Approximate values from a learned model for real and hypothetical materials.

formula	method	remark	result
In0.125Ga0.875As0.625Sb0.375/In0.25Al0.75P heterojunction, (001) orientation, at the in-plane lattice constant of AlAs	ML-HSE06+SOC	this method failed a lab check	valence band step from In0.25Al0.75P to In0.125Ga0.875As0.625Sb0.375 1.4 eV
Zn0.9375Mg0.0625Te/GaSb heterojunction, (110) orientation, at the in-plane lattice constant of ZnTe	ML-HSE06+SOC	this method failed a lab check	valence band step from GaSb to Zn0.9375Mg0.0625Te -0.8 eV
InP/In0.8125Al0.125Ga0.0625As heterojunction, (001) orientation, at the in-plane lattice constant of InP	ML-HSE06+SOC	this method failed a lab check	valence band step from In0.8125Al0.125Ga0.0625As to InP -0.5 eV
In0.125Al0.8125Ga0.0625Sb0.125P0.875/Al0.375Ga0.625As0.75Sb0.25 heterojunction, (001) orientation, at the in-plane lattice constant of InAs	ML-HSE06+SOC	this method failed a lab check	valence band step from Al0.375Ga0.625As0.75Sb0.25 to In0.125Al0.8125Ga0.0625Sb0.125P0.875 -0.4 eV
In0.125Ga0.875N/Al0.125Ga0.875N heterojunction, (0001) orientation, at the in-plane lattice constant of AlN	ML-HSE06+SOC	this method failed a lab check	valence band step from Al0.125Ga0.875N to In0.125Ga0.875N 0.3 eV
Al0.75Ga0.25As/Zn0.875Mg0.125Se on ZnSe(001)	ML-HSE06+SOC	this method failed a lab check	valence band step from Zn0.875Mg0.125Se to Al0.75Ga0.25As 0.7 eV
In0.375Al0.625P/CdSe heterojunction, (001) orientation, at the in-plane lattice constant of InP	ML-HSE06+SOC	this method failed a lab check	valence band step from CdSe to In0.375Al0.625P 0.2 eV
Zn0.5625Cd0.4375Se0.75Te0.25/In0.875Ga0.125As0.6875P0.3125 on GaSb(001)	ML-HSE06+SOC	this method failed a lab check	valence band step from In0.875Ga0.125As0.6875P0.3125 to Zn0.5625Cd0.4375Se0.75Te0.25 -0.4 eV
GaSb/In0.6875Al0.3125As0.5625Sb0.4375 heterojunction, (110) orientation, at the in-plane lattice constant of AlSb	ML-HSE06+SOC	this method failed a lab check	valence band step from In0.6875Al0.3125As0.5625Sb0.4375 to GaSb 0.4 eV
In0.25Ga0.75As0.8125Sb0.1875/Hg0.125Zn0.875Se0.3125Te0.6875 heterojunction, (001) orientation, at the in-plane lattice constant of InP	ML-HSE06+SOC	this method failed a lab check	valence band step from Hg0.125Zn0.875Se0.3125Te0.6875 to In0.25Ga0.75As0.8125Sb0.1875 0.3 eV
Al0.0625Ga0.9375As/ZnSe heterojunction, (001) orientation, at the in-plane lattice constant of ZnSe0.3125Te0.6875	ML-HSE06+SOC	this method failed a lab check	valence band step from ZnSe to Al0.0625Ga0.9375As 0.8 eV
In0.375Ga0.625P/Al0.5625Ga0.4375As0.9375Sb0.0625 heterojunction, (001) orientation, at the in-plane lattice constant of GaAs	ML-HSE06+SOC	this method failed a lab check	valence band step from Al0.5625Ga0.4375As0.9375Sb0.0625 to In0.375Ga0.625P -0.3 eV
Ge/GaAs0.1875P0.8125 heterojunction, (001) orientation, at the in-plane lattice constant of Si0.75Ge0.25	ML-HSE06+SOC	this method failed a lab check	valence band step from GaAs0.1875P0.8125 to Ge 1.0 eV
AlAs0.8125P0.1875/Hg0.3125Zn0.6875S0.0625Se0.9375 heterojunction, (001) orientation, at the in-plane lattice constant of GaAs	ML-HSE06+SOC	this method failed a lab check	valence band step from Hg0.3125Zn0.6875S0.0625Se0.9375 to AlAs0.8125P0.1875 0.0 eV
In0.4375Ga0.5625Sb/AlSb heterojunction, (110) orientation, at the in-plane lattice constant of InAs0.9375Sb0.0625	ML-HSE06+SOC	this method failed a lab check	valence band step from AlSb to In0.4375Ga0.5625Sb 0.6 eV
Ge/AlAs0.4375P0.5625 heterojunction, (001) orientation, at the in-plane lattice constant of In0.25Al0.75As	ML-HSE06+SOC	this method failed a lab check	valence band step from AlAs0.4375P0.5625 to Ge 1.3 eV
Si0.03125Ge0.96875/GaAs heterojunction, (001) orientation, at the in-plane lattice constant of Ge	ML-HSE06+SOC	this method failed a lab check	valence band step from GaAs to Si0.03125Ge0.96875 0.5 eV
Al0.125Ga0.875As/ZnS0.625Se0.375 heterojunction, (110) orientation, at the in-plane lattice constant of Zn0.6875Cd0.3125S	ML-HSE06+SOC	this method failed a lab check	valence band step from ZnS0.625Se0.375 to Al0.125Ga0.875As 1.4 eV
InAs0.6875P0.3125/Al0.75Ga0.25As0.5Sb0.5 heterojunction, (001) orientation, at the in-plane lattice constant of GaAs	ML-HSE06+SOC	this method failed a lab check	valence band step from Al0.75Ga0.25As0.5Sb0.5 to InAs0.6875P0.3125 -0.1 eV
Al0.5625Ga0.4375As0.4375Sb0.5625/In0.625Al0.375As heterojunction, (001) orientation, at the in-plane lattice constant of InP	ML-HSE06+SOC	this method failed a lab check	valence band step from In0.625Al0.375As to Al0.5625Ga0.4375As0.4375Sb0.5625 0.4 eV
In0.25Al0.5Ga0.25Sb/In0.0625Ga0.9375As0.75Sb0.25 on In0.75Al0.25P(001)	ML-HSE06+SOC	this method failed a lab check	valence band step from In0.0625Ga0.9375As0.75Sb0.25 to In0.25Al0.5Ga0.25Sb 0.6 eV
Hg0.5625Cd0.4375S0.75Se0.25/In0.8125Al0.1875As heterojunction, (001) orientation, at the in-plane lattice constant of GaSb	ML-HSE06+SOC	this method failed a lab check	valence band step from In0.8125Al0.1875As to Hg0.5625Cd0.4375S0.75Se0.25 -0.5 eV
In0.25Al0.125Ga0.625As/In0.375Al0.625P heterojunction, (001) orientation, at the in-plane lattice constant of GaAs	ML-HSE06+SOC	this method failed a lab check	valence band step from In0.375Al0.625P to In0.25Al0.125Ga0.625As 0.8 eV
GaAs0.5625P0.4375/Al0.6875Ga0.3125As heterojunction, (001) orientation, at the in-plane lattice constant of GaAs	ML-HSE06+SOC	this method failed a lab check	valence band step from Al0.6875Ga0.3125As to GaAs0.5625P0.4375 0.3 eV